# Machine-learning estimates for real and hypothetical materials (not first-principles results)

ML-r2SCAN+rVV10 with HSE06 band edges run on P-3m1 Ho2O2Se(01-11) on Fm-3m HgF2(110) (remark: 4f levels left out) finished: valence band offset of Ho₂O₂Se with respect to HgF₂ = 2.54 eV